Surrogate-model predictions

When Ti$_{5}$Si$_{4}$(001) [P4$_{1}$2$_{1}$2] with a Ta$_{2}$C(10-10) [P-3m1] overlayer is calculated with surrogate r²SCAN+rVV10, the work of separation is 5.16 J/m².

When Bi$_{2}$Ir$_{2}$O$_{7}$(100) [Fd-3m] with a MoO$_{2}$(100) [P4$_{2}$/mnm] overlayer is calculated with surrogate r²SCAN+rVV10, the work of separation is 1.1 J/m².

When Ni$_{2}$Si(001) [Pnma] with a Cr$_{3}$C$_{2}$(001) [Pnma] overlayer is calculated with surrogate r²SCAN+rVV10, the work of separation is 4.29 J/m².

When W$_{2}$C(101) [Pbcn] with a Pt$_{3}$Te$_{4}$(0001) [R-3m] overlayer is calculated with surrogate r²SCAN+rVV10, the work of separation is 2.3 J/m².

We ran surrogate r²SCAN+rVV10 on ZrMo$_{2}$(100) [Fd-3m] with a Ru$_{4}$Si$_{3}$(001) [Pnma] overlayer and found that its work of separation is 4.94 J/m².

We ran surrogate r²SCAN+rVV10 on AlGaN$_{2}$(100) [Pmc2$_{1}$] [wurtzite (11-20)] with a Li(111) [Im-3m] overlayer (remark: this method failed a lab check: work of separation) and found that its work of separation is 1.89 J/m².

We ran surrogate r²SCAN+rVV10 on ZrNi$_{3}$(0001) [P6$_{3}$/mmc] with a ZrMo$_{2}$(111) [Fd-3m] overlayer and found that its work of separation is 4.81 J/m².

When Nb(111) [Im-3m] with a Mg(10-10) [P6$_{3}$/mmc] overlayer is calculated with surrogate r²SCAN+rVV10, the work of separation is 2.52 J/m².

We ran surrogate r²SCAN+rVV10 on GaSe(0001) [P-6m2] with a ZnS(0001)B [P6$_{3}$mc] overlayer and found that its work of separation is 0.23 J/m².

We ran surrogate r²SCAN+rVV10 on Zr$_{5}$Ge$_{3}$(0001) [P6$_{3}$/mcm] with a Pt$_{2}$Si(101) [I4/mmm] overlayer and found that its work of separation is 3.39 J/m².

When Imm2 Cu2GeTe3(010) on Fm-3m ErSb(100) is calculated with surrogate r²SCAN+rVV10, the work of separation is 0.67 J/m².

When HoHg(111) [Pm-3m] with an AuSn$_{4}$(001) [Ccce] overlayer is calculated with surrogate r²SCAN+rVV10, the work of separation is 2.25 J/m².

We ran surrogate r²SCAN+rVV10 on CaI$_{2}$(0001) [P-3m1] with a TlBr(110) [Pm-3m] overlayer and found that its work of separation is 0.21 J/m².

When Mo$_{3}$Ga(100) [Pm-3n] with a GdSb(100) [Fm-3m] overlayer is calculated with surrogate r²SCAN+rVV10, the work of separation is 2.8 J/m².

We ran surrogate r²SCAN+rVV10 on Cd$_{2}$GeAs$_{4}$(100) [Pnma] with an Yb(111) [Fm-3m] overlayer (remark: this method failed a lab check: work of separation) and found that its work of separation is 1.91 J/m².

We ran surrogate r²SCAN+rVV10 on the Cd(0001)–GaN(10−10) interface (remark: this method failed its lab check) and found that its work of separation is 1 J/m².

We ran surrogate r²SCAN+rVV10 on NaInSe$_{2}$(10-14) [R-3m] with a SrO(100) [Fm-3m] overlayer and found that its work of separation is 0.49 J/m².

When P42/mnm MgH2(100) on I-42m Cu2CdSiTe4(001) is calculated with surrogate r²SCAN+rVV10, the work of separation is 0.64 J/m².

When GeTe(100) [Fm-3m] with a BiTi$_{8}$O$_{7}$(010) [Cmmm] overlayer is calculated with surrogate r²SCAN+rVV10 (remark: this method failed a lab check: work of separation), the work of separation is 0.92 J/m².

We ran surrogate r²SCAN+rVV10 on ZnIn$_{2}$Te$_{4}$(100) [I-4] with a Cu$_{2}$CdSnTe$_{4}$(001) [I-42m] overlayer and found that its work of separation is 0.42 J/m².

When CuBr(100) [F-43m] with a Cr(100) [Im-3m] overlayer is calculated with surrogate r²SCAN+rVV10 (remark: this method failed a lab check: work of separation), the work of separation is 1.53 J/m².

When I4/mcm V5Si3(100) on I4/mmm TiH2(112) is calculated with surrogate r²SCAN+rVV10, the work of separation is 3.14 J/m².

We ran surrogate r²SCAN+rVV10 on Pb$_{2}$O$_{3}$(10-1) [P2$_{1}$/c] with a LaS(100) [Fm-3m] overlayer (remark: this method failed a lab check: work of separation) and found that its work of separation is 3.91 J/m².

When GeSb$_{2}$Te$_{4}$(0001) [R-3m] with a ZrB$_{12}$(100) [Fm-3m] overlayer is calculated with surrogate r²SCAN+rVV10 (remark: this method failed a lab check: work of separation), the work of separation is 0.86 J/m².

We ran surrogate r²SCAN+rVV10 on CaCN$_{2}$(01-12) [R-3m] with a Hf$_{2}$Ge(112) [I4/mcm] overlayer (remark: this method failed a lab check: work of separation) and found that its work of separation is 1.44 J/m².

We ran surrogate r²SCAN+rVV10 on LuMg(100) [Pm-3m] with a WN(10-10) [P-6m2] overlayer and found that its work of separation is 3.46 J/m².

We ran surrogate r²SCAN+rVV10 on F-43m AlSb(100) on P21/m ZrS3(001) and found that its work of separation is 0.33 J/m².

When P63/mmc Ho(10-10) on Cmc21 Al4CO4(010) is calculated with surrogate r²SCAN+rVV10 (remark: this method failed a lab check: work of separation), the work of separation is 2.08 J/m².

We ran surrogate r²SCAN+rVV10 on LiGa(110) [Fd-3m] with a Ti(0001) [P6$_{3}$/mmc] overlayer and found that its work of separation is 2.74 J/m².

We ran surrogate r²SCAN+rVV10 on YZn(110) [Pm-3m] with a Nb$_{3}$Te(100) [Pm-3n] overlayer and found that its work of separation is 3.07 J/m².

When Ca$_{2}$V$_{2}$O$_{7}$(100) [P-1] with an AuSn(10-10) [P6$_{3}$/mmc] overlayer is calculated with surrogate r²SCAN+rVV10 (remark: this method failed a lab check: work of separation), the work of separation is 0.56 J/m².

When CoSn$_{2}$(100) [I4/mcm] with an IrGe$_{4}$(10-10) [P3$_{1}$21] overlayer is calculated with surrogate r²SCAN+rVV10, the work of separation is 1.6 J/m².